Predictions of a model fitted to DFT for known or invented materials (not calculations)

BaY3Ti8V6O34 [P-1, #2]
functional: ML-r2SCAN+U
effective mass of electrons: 4.9 m_0

MgBe4CdTeS5 [Pna2_1, #33], carriers: electrons
functional: ML-HSE06 with spin-orbit coupling where it matters, over all directions
effective mass of electrons: 0.51 m_0